Estimates for ideal, clean interfaces

When RbCl (100) [Fm3̄m] covered by SrWO₄ (001) [I4₁/a] is calculated with ML-estimated r²SCAN+rVV10, the work of separation is 0.31 J m⁻².
We ran ML-estimated r²SCAN+rVV10 on Pm-3m FeCo(110) on Imma BaAg2(011) and found that its work of separation is 1.98 J m⁻².